compound & functional & remark & effective work function [eV] \\
\hline
Mo3Mg on amorphous Al2O3 & ML-DFT-r2SCAN & a learned potential made the glass; this method failed a lab check & 3.50 \\